WSi2(110) contact to monolayer GaTe | ML-r2SCAN+rVV10 | rigid work of separation: 0.87 J/m^2
InCoFeTa [F-43m], neutral cobalt-site vacancy, under cobalt-rich conditions | ML-r2SCAN meta-GGA | energy of formation: 1.08 eV
CrBa2O5 [C2/m], potassium-for-barium substitution | an ML model of the study of a defect (r2SCAN, against HSE06's band edges) (remark: further charges may be stable) | mid-gap defect formation energy in the most favourable chemical-potential limit: 0.63 eV
ordered Zn0.75Cd0.25Te [P-43m] | ML-r2SCAN+rVV10 (remark: without LO-TO splitting) | ω_max(Γ): 181 cm⁻¹